Surrogate-model predictions

At the ML-HSE06 level, migration of interstitial Pt in BeO (P63mc) (wurtzite, charge +2) shows a migration enthalpy of 1.55 eV.
According to ML-HSE06, a nearest-neighbor pair of a Fe interstitial and a missing Si atom in diamond cubic Si has a fixed-charge binding energy (q = 0) of 2.1 eV.
According to estimated r2SCAN, interstitial Ge carrying total charge 0 in Y3Al5O12 (Ia-3d) (garnet) has a migration enthalpy of 0.6 eV.
According to ML-HSE06, the Ga_Ge-Sc_Ge complex in rutile GeO2 (remark: shallow levels aren't counted) has an energy of the -1/-2 transition above the valence band top of 1.14 eV.
At the ML-HSE06 level, Ni on Al's site next to Ti on Al's site in wurtzite AlN (P63mc) shows a binding energy (attraction positive) for Ni_Al(-2) + Ti_Al(-1) → Ni_Al–Ti_Al(-3) of -0.25 eV.
According to estimated HSE06, B on the C site beside an Al_C substitution in 3C-SiC (F-43m) has a binding energy associated with Al_C(0) + B_C(-1) → Al_C–B_C(-1) of 0.49 eV.
At the ML-predicted HSE06 level, a sodium atom occupying an yttrium site paired with a sodium interstitial in bixbyite Y2O3 shows a complex binding energy for total charge +1 of 0.46 eV.
According to ML-HSE06, As on B's site next to B on N's site in BN (F-43m) (remark: shallow levels aren't counted) has a 0/-1 level, VBM-referenced of 4.82 eV.
According to estimated HSE06, Cd substituting for Al next to Si substituting for Al in α-Al2O3 (remark: shallow levels aren't counted) has a charge transition level (0/-2) below the conduction band minimum of 0.79 eV.
At the surrogate HSE06 level, a nearest-neighbor pair of phosphorus at a hafnium site and molybdenum substituting for hafnium in polar orthorhombic HfO2 (remark: shallow levels aren't counted) shows a thermodynamic charge transition level (-4/-5) from the valence band of 5.44 eV.
According to ML-estimated HSE06, a single H interstitial and interstitial Na side by side in monoclinic Ga2O3 (remark: shallow levels aren't counted) has a distance of the +2/0 level below the conduction band of 0.11 eV.
According to estimated r2SCAN, Mo on interstitial sites with charge +4 in HfSiO4 (zircon-type) has a rate-limiting migration barrier of 1.12 eV.
At the surrogate r2SCAN level, Ni_B bound to a nearest-neighbour B vacancy in the 0 charge state in BAs (F-43m) (zinc-blende) shows an activation energy for migration of 3.46 eV.
According to estimated HSE06, N on O's site next to interstitial Cl in baddeleyite (ZrO2) has a reaction energy gain for N_O(+3) + Cl_i(+1) → N_O–Cl_i(+4) of 0.86 eV.
According to ML-predicted HSE06, a complex of a Te_N substitution and a F atom at an interstitial site in wurtzite GaN has a binding energy for E_F pinned at the conduction band's bottom of 0.88 eV.
At the surrogate HSE06 level, Ga on C's site next to Si on C's site in diamond shows a charge-conserving binding energy for Ga_C(-1) + Si_C(0) → Ga_C–Si_C(-1) of -2.82 eV.